These calculated values have been blurred a little, so none is exact.

If approximate r2SCAN meta-GGA is used for the GaAs/Ge(110) interface, the resulting valence band offset (GaAs less Ge) is -0.55 eV.
[approximate HSE06 hybrid DFT] The valence band offset (Al0.25Ga0.75N less GaN) for the interface of Al0.25Ga0.75N on GaN(0001) is about -0.2 eV.
Question: For the Al0.5Ga0.5As-on-GaAs(001) heterointerface, what is the valence band offset (Al0.5Ga0.5As less GaAs) in approximate r2SCAN meta-GGA? Answer: 0.0 eV.
Our approximate r2SCAN meta-GGA estimate of the valence band offset (Ge less Si0.25Ge0.75) for the interface of Ge on Si0.25Ge0.75(001) (remark: the alloy is an ordered stand-in) is about 0.2 eV.
The table lists the approximate HSE06 hybrid DFT valence band offset (Al0.25Ga0.75As less GaAs) for the Al0.25Ga0.75As-on-GaAs(001) heterointerface as -0.01 eV.
Entry for the AlAs-on-GaAs(001) heterointerface: approximate r2SCAN meta-GGA valence band offset (AlAs less GaAs) = -0.50 eV.
The predicted valence band offset (Ge less Si) for the junction formed by a layer of Ge on (111)-oriented Si, using approximate r2SCAN meta-GGA, is about 0.70 eV.
Within approximate r2SCAN meta-GGA, the valence band offset (Si less Si0.75Ge0.25) for the interface of Si on Si0.75Ge0.25(001) (remark: the alloy is an ordered stand-in) comes to about -0.22 eV.
The approximate r2SCAN meta-GGA prediction for the valence band offset (Ge less Si) of the junction formed by a layer of Ge on (001)-oriented Si is 0.70 eV.
Estimated valence band offset (In0.5Al0.5As less In0.5Ga0.5As) for the In0.5Al0.5As-on-In0.5Ga0.5As(001) heterointerface (approximate HSE06 hybrid DFT): -0.24 eV.
The predicted valence band offset (Si0.75Ge0.25 less Si) for the Si0.75Ge0.25/Si(110) interface (remark: the alloy is an ordered stand-in), using approximate HSE06 hybrid DFT, is about 0.32 eV.
